In place of calculations or measurements, all entries below give a machine-learned model's estimate of what the named method would yield. Some random noise has been added.

Question: For interstitial Ag next to interstitial Pd in zinc-blende ZnSe (F-43m), what is the association energy for neutral defects (energy released on pairing) in estimated HSE06? Answer: 1.02 eV.
For Cu at an interstitial site complexed with a Mn substitutional on Si in 3C-SiC (F$\bar{4}$3m), estimated HSE06 gives the binding energy E$_{b}$ for neutral defects (positive means attraction) as 2.09 eV.
The value we adopt for the estimated r2SCAN work of separation (relaxed, with the impurity staying on whichever surface gives the lower energy) of the Os(0001)/ReB2(11-20) (rhenium diboride structure) boundary decorated with S at a coverage of 0.27 ML (remark: not checked against measurements) is 2.07 J m⁻².
At the estimated r2SCAN level, the minimum segregation energy (interface minus semiconductor interior, at the most favourable site) for the Zr_i defect where TiNi3 (relaxed from COD 1010452) meets Si(111) (remark: an idealized interface) is -3.57 eV.
The estimated r²SCAN+rVV10 value of the separation energy per unit area (after relaxation, impurity kept on the side that minimizes the energy) for Os(0001)/ZnO(10-10) (wurtzite structure) with 3.0e14 atoms/cm² of C between film and substrate (remark: this method failed a lab check: a work of adhesion's change between two substrates) is 1.6 J m⁻².
Within the estimated r2SCAN approximation, the segregation energy (final minus initial energy as the dopant leaves the semiconductor interior for the best interface site) for the Zn interstitial in the interfacial region of CaSi (CrB type)/Ge(110) (remark: an idealized interface) takes the value -1.1 eV.
Density functional theory with estimated HSE06 puts the binding energy of the added interstitial for interstitial W held at a vacancy with one Si on neighbouring lattice sites in diamond-cubic germanium (Fd-3m) (remark: all defects neutral) at 3.9 eV.
The estimated HSE06 binding energy (positive if they attract) (between neutral defects) for a La–Cl defect pair (La_B–Cl_i) in zinc blende boron nitride is 1.83 eV.
With the estimated r2SCAN functional, the interfacial segregation energy for the IrO2/Si(110) heterointerface hosting Se occupying one Si site (remark: an idealized interface) works out to about -2.0 eV.
